| Crystal | Space group | Case | Functional | Remark | Result |
|---|---|---|---|---|---|
| IrSiS | P2_1/c, no. 14 | - | ML-r2SCAN | - | electronic contribution to the dielectric constant 13.2 |
| TiW3C4 | R-3m, no. 166 | - | ML-r2SCAN | - | formation energy per atom -0.27 eV per atom |
| Sr9Po6Br4F2 | P2_1, no. 4 | - | ML-HSE06 | - | predicted energy band gap 2.43 eV |
| C9H8CuN4O3 | P-1 | P on O's site | ML-DD-RSH-CAM | further charges may be stable | transition level ε(1+/0) measured from the VBM 2.14 eV |
| Ba0.5Ca0.5TiO3/SrZr0.5Sn0.5O3 on PrScO3(001) | - | - | an ML model of a dielectric-dependent hybrid + spin-orbit coupling | this method failed a lab check | conduction band lineup (SrZr0.5Sn0.5O3 measured from Ba0.5Ca0.5TiO3) 2.56 eV |
| SrMg2Zn3Cu8 | Immm, no. 71 | - | ML-r2SCAN | - | bulk modulus K 88 GPa |
| Pm-3m CuAu3(100) on P-3m1 HfS2(0001) | - | - | ML-r²SCAN+rVV10 with HSE06 band edges | this method failed a lab check | electron barrier height 0.25 eV |
| Cs3Rb3As2S2O6 (110) | P2_1/m, no. 11 | - | ML-r²SCAN+rVV10 | - | ionization energy 3.87 eV |
| Ca6Ga3BN8 | Pm-3m | - | ML-r2SCAN | - | bulk modulus K 110 GPa |
| ZnBeTe2 | P-4m2, no. 115 | iodine-for-tellurium substitution, at the allowed chemical potentials that minimize its formation energy | ML-r²SCAN+rVV10 with HSE06 band edges | further charges may be stable | ΔH_f (E_F = E_VBM + E_g/2) 1.22 eV |
| BaSe3 | P-421m | I on Se's site | ML-r²SCAN+rVV10 with HSE06 band edges | further charges may be stable | transition level ε(1+/0) measured from the VBM 0.97 eV |
| KCl(100) [Fm-3m] covered by GaN(10-10) [P6_3mc] | - | - | ML-r²SCAN+rVV10 | this method failed a lab check | ideal work of separation 0.51 J/m^2 |